Approximate values: calculated results with some random noise added.

The predicted segregation energy (from the interior of Si0.75Ge0.25) for Li as an interstitial at the interface of Si0.75Ge0.25 on Si(001) (1.69×10¹⁴ per cm²) (remark: the alloy is an ordered stand-in), using approximate DFT-r2SCAN, is about 0.0 eV.
For a system consisting of Sc in place of Al or Ga at the interface of AlN on GaN(0001) (2.85×10¹⁴ per cm²), the approximate DFT-HSE06 segregation energy (from the interior of AlN) is about 0.07 eV.
The approximate DFT-r2SCAN number for the segregation energy (from the interior of Si) of P incorporated on Ge or Si sites at the boundary between the Si₀.₅Ge₀.₅ layer and the underlying Si(111) (0.65×10¹⁴ per cm²) (remark: the alloy is an ordered stand-in) is about 0.1 eV.
Approximate DFT-r2SCAN puts the segregation energy (from the interior of GaAs) for Mg in place of Al or Ga at the interface of Al0.25Ga0.75As on GaAs(001) (0.78×10¹⁴ per cm²) at about 0.02 eV.
For reference, the approximate DFT-HSE06 segregation energy (from the interior of In0.5Ga0.5As) for Mn in place of Ga or In at the interface of In0.5Ga0.5As on InP(001) (1.43×10¹⁴ per cm²) is about 0.03 eV.
The segregation energy (from the interior of GaSb) that approximate DFT-HSE06 assigns to InAs on GaSb(001) with H incorporated interstitially at the interface (1.33×10¹⁴ per cm²) is about 0.0 eV.
Using approximate DFT-r2SCAN, we find that the segregation energy (from the interior of In0.5Ga0.5P) for Zn in place of Al, Ga or In at the interface of In0.5Al0.5P on In0.5Ga0.5P(001) (0.78×10¹⁴ per cm²) is -0.01 eV.
Based on approximate DFT-HSE06, the segregation energy (from the interior of GaN) for C_N at the AlN/GaN(0001) interface (2.85×10¹⁴ per cm²) is estimated at 0.0 eV.
Going by approximate DFT-HSE06, the segregation energy (from the interior of GaAs) for H as an interstitial at the interface of Al0.5Ga0.5As on GaAs(001) (1.56×10¹⁴ per cm²) should be about -0.12 eV.
Checked the approximate DFT-r2SCAN segregation energy (from the interior of Si0.75Ge0.25) for Li_i at the Si/Si₀.₇₅Ge₀.₂₅(001) heterointerface (0.83×10¹⁴ per cm²) (remark: the alloy is an ordered stand-in) and got about -0.06 eV.
Q: What is the approximate DFT-HSE06 segregation energy (from the interior of In0.25Ga0.75N) for In₀.₂₅Ga₀.₇₅N on GaN(0001) with H incorporated interstitially at the interface (2.85×10¹⁴ per cm²)? A: about -0.01 eV.
The segregation energy (from the interior of Ge) obtained with approximate DFT-r2SCAN for the Ge/Si(001) heterostructure with an interfacial Ge or Si atom replaced by Se (0.84×10¹⁴ per cm²) is -0.08 eV.
